Neural-network predictions for known or invented materials (not first-principles results):

[ML-r2SCAN+rVV10] CeTl3Se3 [P21/m]: mean κ_lat at 300 K with no phonon–isotope scattering (r2SCAN phonon BTE) = 0.6 W/m-K
[ML-HSE06, on the structure from r2SCAN] Ca3W2O11Te [C2/m]: ε∞ = 3.6